Source of all values: a machine-learned model estimating the named method's output, not calculations or measurements. Some random noise has been added.

Turning to molybdenum disilicide-type MoSi2(101) coated with W(110), with Al at a coverage of 0.59 ML at the boundary (remark: not checked against measurements), the estimated r2SCAN impurity-modified work of separation amounts to 2.8 J/m².
The estimated HSE06 prediction for the pair binding energy (energy of the isolated neutral defects minus that of the neutral pair) of a substitutional Ta atom directly beside Li substituting for Ge in germanium is 2.5 eV.
The relaxed separation work (lower of the values for leaving the impurity on the film or on the substrate) obtained with estimated r2SCAN for a layer of RuAl(110) on a substrate of ZrO2(111) (baddeleyite structure) with N at a dose of 1.0e15 cm^-2 sandwiched between them (remark: not checked against measurements) is 0.52 J/m2.
The estimated HSE06 data give the binding energy (neutral pair relative to its separate neutral parts, positive if bound) for the nearest-neighbour pair of Zn at an interstitial site and a single Br atom replacing O in TiO2 (I41/amd) as -0.5 eV.
Within estimated HSE06, the association energy (energy released on pairing, with all species neutral) for bixbyite Sc2O3 containing interstitial vanadium and Cl occupying one O site as nearest neighbours comes to about -0.5 eV.
